# Output of a DFT surrogate for possibly hypothetical materials (not first-principles results)

Calculations on CaNb28Mo14W21Au8 (space group P-3m1) with ML-DFT (r2SCAN) yield a plasma frequency of 3.47 eV.

Calculations on Sc3NbC3 (space group Pm-3m) with ML-DFT (r2SCAN) yield a plasma frequency of 3.12 eV.

With ML-DFT (r2SCAN), we obtain for CoIrPd2 intermetallic (space group P31m, trigonal) a plasma frequency of 5.87 eV.

Calculations on niobium aluminum gallium phosphide (Nb15Al2GaP6) (space group Cmcm, orthorhombic) with ML-DFT (r2SCAN) yield a plasma frequency of 2.50 eV.

Calculations on Co50Nd6As2P21 (space group Pnma, orthorhombic) with ML-DFT (r2SCAN) yield a plasma frequency of 1.30 eV.

Calculations on MgNiPdSn intermetallic (space group F-43m, cubic) with ML-DFT (r2SCAN) yield a plasma frequency of 6.94 eV.

With ML-DFT (r2SCAN), we obtain for Mg4RuRh5 (space group P4/mmm) a plasma frequency of 5.18 eV.

Calculations on LiSrNiAl intermetallic (space group F-43m, cubic) with ML-DFT (r2SCAN) yield a Drude plasma frequency calculated with r2SCAN of 5.03 eV.

With ML-DFT (r2SCAN), we obtain for ZrCu2Sn (space group Pmmn) a plasma frequency of 2.97 eV.

Calculations on LuYNiRh intermetallic (space group F-43m, cubic) with ML-DFT (r2SCAN) yield a plasma frequency of 5.77 eV.

Calculations on ScPt2In intermetallic (space group P4/mmm, tetragonal) with ML-DFT (r2SCAN) yield a plasma frequency of 5.83 eV.

With ML-DFT (r2SCAN), we obtain for Ga8In2Sb (space group C2/m) a plasma frequency of 6.59 eV.